Rough figures, taken from calculations and perturbed at random.

For the Ca–Si complex (Ca(Hf)–Si(Hf)) in monoclinic hafnium(IV) oxide (remark: the host may rearrange around Ca_Hf–Si_Hf(0)), approximate r2SCAN gives the trap level Et − Ev (2-/0) as 0.8 eV.
The approximate r2SCAN+rVV10 functional places the ideal work of separation (unrelaxed) for the Nb (110)/PdSe2 monolayer junction (remark: the sheet didn't stay whole) at about 5.55 J m-2.
Based on approximate r2SCAN+rVV10 with HSE06 band edges, the p-SBH for CaMg2Bi2 (0001) [P-3m1] with a ScNi2 (111) [Fd-3m] overlayer (remark: this method failed a lab check: a barrier's change between two metals on one substrate) is estimated at about 0.32 eV.
We report the approximate PBE0 E_bind (isolated defects minus complex) for Si(Ga)^• + Zn(Ga)′ ⇌ (Si(Ga)-Zn(Ga))^× for the Si–Zn complex (Si(Ga)–Zn(Ga)) in monoclinic gallium sesquioxide as about 0.6 eV.
Our approximate HSE06 estimate of the E_bind (isolated defects minus complex) for neutral pair from neutral constituents for the B–Ni complex (B(Si)–Ni(i)) in diamond cubic elemental silicon (Fd-3m, cubic) is 0.55 eV.
Note that the approximate r2SCAN+rVV10 work of separation W_sep for Mg (0001) [P6_3/mmc] on top of CuAl2 (110) [I4/mcm] is 1.83 J m-2.
The approximate HSE06 with spin–orbit coupling valence band step from In0.5625Al0.4375As to In0.125Al0.25Ga0.625As0.5625Sb0.4375 for an In0.125Al0.25Ga0.625As0.5625Sb0.4375/InAlAs (56.25% In) heterostructure grown on In0.5625Al0.4375As(001) is 0.8 eV.
With exchange and correlation described by approximate r2SCAN (VASP, on a learned potential's structure, coarse mesh, spin orbit: True), the segregation energy normalised per defect for the sulfur-substituted Σ5(210) grain boundary in iridium (roomy site) is about -2.10 eV.
The approximate r2SCAN value of the segregation energy at the most favorable site for Co with C in solid solution (750 K) is -1.04 eV.
The conduction band step from Bi2Se3 to Pd3P2S8 that approximate r2SCAN+rVV10 with HSE06 band edges assigns to Pd3P2S8 (0001) [P-3m1] on top of Bi2Se3 (0001) [R-3m] is 0.74 eV.
